Machine-learning estimates, not calculations

compound; space group; case; theory; result
ZnO; -; v_{Zn}-Liᵢ associate; ML-predicted HSE06; pairing energy for (v_{Zn}–Liᵢ)[1−] from v_{Zn}[2−] + Liᵢ[1+] (positive if bound) 2.51 eV
monoclinic ZrO₂; -; As_{O}-v_{Zr} associate; surrogate HSE06; pairing energy for (As_{O}–v_{Zr})[1−] from As_{O}[3+] + v_{Zr}[4−] (positive if bound) 5.33 eV
4H-SiC; #186; As_{Si}-Cr_{C} associate; ML-HSE06; pairing energy for Fermi level at the conduction band minimum (positive if bound) 1.31 eV
cubic Sc₂O₃; #206; Fe_{Sc}-Niᵢ associate; ML-predicted HSE06; pairing energy for (Fe_{Sc}–Niᵢ)[3+] from Fe_{Sc}[1+] + Niᵢ[2+] (positive if bound) 0.21 eV
C; Fd-3m; Mg on C's site next to Sb on C's site; ML-predicted HSE06; pairing energy for (Mg_{C}–Sb_{C})[1−] from Mg_{C}[2−] + Sb_{C}[1+] (positive if bound) 2.48 eV
InGaZnO₄; #10; F_{O}-Ta_{Zn} associate, an ordered alloy; ML-predicted HSE06; pairing energy for (F_{O}–Ta_{Zn})[2+] from F_{O}[1+] + Ta_{Zn}[1+] (positive if bound) -0.34 eV
Si; -; P_{Si}-Feᵢ associate; estimated HSE06; pairing energy for (P_{Si}–Feᵢ)[0] from P_{Si}[1+] + Feᵢ[0] + e⁻ (positive if bound) 0.01 eV
c-BAs; -; Si_{B}-Fᵢ associate; ML-estimated HSE06; pairing energy for Fermi level at the conduction band minimum (positive if bound) 0.71 eV